Values estimated by a neural network for real and hypothetical materials

ML-r2SCAN with HSE06 band edges predicts that Zr6FeAl2/BP (001) (remark: this method failed a lab check) has an electron barrier of 0.9 eV.
ML-r2SCAN with HSE06 band edges gives TiNi/α-Ga2O3 (11-20) (remark: this method failed a lab check) an electron barrier of 0.3 eV.
ML-r2SCAN with HSE06 band edges predicts that Hf3Rh5/InGaP2 (001) (remark: this method failed a lab check) has an electron barrier of 0.8 eV.
ML-r2SCAN with HSE06 band edges predicts that Y3Au2 on Cd2SeTe(001) (remark: this method failed a lab check) has an electron barrier of -0.3 eV.
ML-r2SCAN with HSE06 band edges gives Ru2P/GaN (0001) (remark: this method failed a lab check) an electron barrier of 0.9 eV.
ML-r2SCAN with HSE06 band edges gives LaOs2/O-terminated diamond (110) (remark: this method failed a lab check) an electron barrier of 3.5 eV.
ML-r2SCAN with HSE06 band edges gives AuAl2/α-Ga2O3 (0001) (remark: this method failed a lab check) an electron barrier of 0.1 eV.
ML-r2SCAN with HSE06 band edges predicts that Ni2Ga3/4H-SiC (0001) (remark: this method failed a lab check) has an electron barrier of 1.3 eV.
ML-r2SCAN with HSE06 band edges gives Re2P on 6H-SiC(0001) (remark: this method failed a lab check) an electron barrier of 1.0 eV.
ML-r2SCAN with HSE06 band edges gives TaNi3/diamond (100) (remark: this method failed a lab check) an electron barrier of 4.4 eV.
ML-r2SCAN with HSE06 band edges predicts that Ti2Pd/SiGe (110) (remark: this method failed a lab check) has an electron barrier of 0.6 eV.
ML-r2SCAN with HSE06 band edges predicts that LuB2 on 4H-SiC(000-1) (remark: this method failed a lab check) has an electron barrier of 1.1 eV.
ML-r2SCAN with HSE06 band edges gives Mo2B on c-BN(110) (remark: this method failed a lab check) an electron barrier of 3.0 eV.
ML-r2SCAN with HSE06 band edges gives Pd5In3/Ge (110) (remark: this method failed a lab check) an electron barrier of 0.6 eV.
ML-r2SCAN with HSE06 band edges gives NbB on AlN(10-10) (remark: this method failed a lab check) an electron barrier of 2.6 eV.
ML-r2SCAN with HSE06 band edges gives Nb4N5 on ZnO(0001) (remark: this method failed a lab check) an electron barrier of -0.4 eV.
ML-r2SCAN with HSE06 band edges predicts that ZrW2/3C-SiC (100) (remark: this method failed a lab check) has an electron barrier of 0.4 eV.
ML-r2SCAN with HSE06 band edges gives Ti2Ga/BAs (110) (remark: this method failed a lab check) an electron barrier of 1.3 eV.
ML-r2SCAN with HSE06 band edges gives CoAl/O-terminated diamond (100) (remark: this method failed a lab check) an electron barrier of 3.4 eV.
ML-r2SCAN with HSE06 band edges gives LaSe on ZnTe(001) (remark: this method failed a lab check) an electron barrier of 1.0 eV.
ML-r2SCAN with HSE06 band edges gives Bi/GaN (10-10) (remark: this method failed a lab check) an electron barrier of 1.1 eV.
ML-r2SCAN with HSE06 band edges predicts that Ti2Pd3/3C-SiC (100) (remark: this method failed a lab check) has an electron barrier of 0.5 eV.
ML-r2SCAN with HSE06 band edges predicts that Y5Sn3/4H-SiC (0001) (remark: this method failed a lab check) has an electron barrier of 1.1 eV.